All results below come from a machine-learned surrogate that estimates what the named method would give; none is a calculation or measurement. Some random noise has been added.

The entry for interstitial Pt next to interstitial Ru in Cu2O (Pn-3m) records the surrogate HSE06 pair binding energy (positive if bound) for neutral defects as 2.4 eV.
Going by surrogate r2SCAN, the work of separation (relaxed separated slabs minus the joined interface, per unit area, with the impurity on its preferred side) for the Bi(0001)/CoSi₂(110) stack with Cr at 1.57 monolayer coverage between the layers (remark: not checked against measurements) should be 1.29 J m⁻².
The entry for a complex of a substitutional vanadium impurity and interstitial hydrogen in diamond-cubic Ge (Fd-3m) records the surrogate HSE06 binding energy (positive if they attract) (between neutral defects) as 1.88 eV.
The surrogate HSE06 prediction for the binding energy E_b (neutral defects, positive if bound) of Cd on Mg's site next to interstitial Hf in MgO (Fm-3m) is 1.80 eV.
The surrogate r2SCAN+rVV10 prediction for the work of separation (relaxed, with the impurity staying on whichever surface gives the lower energy) of the Pt(111)/WO₃(010) interface after the addition of a sheet density of 1.1e15 Cr atoms per cm² (remark: this method failed a lab check: a work of adhesion's change between two substrates) is 1.68 J m⁻².
The dopant segregation energy (positive if the dopant prefers the semiconductor interior to every interface site) for an interstitial Zr atom at the Si(001) face beneath a layer of a-La₂O₃ (remark: an idealized interface; a learned potential made the glass), according to surrogate r2SCAN, is about -0.8 eV.
What does surrogate r2SCAN+rVV10 give for the work of adhesion (energy per area to part the interface into relaxed surfaces, leaving the impurity where the energy is lower) of a film of TiAl(101) on CaZrO₃(001) with 9.8 Cl atoms per square nanometre at the interface (remark: this method failed a lab check: a work of adhesion's change between two substrates)? 0.4 J m⁻².
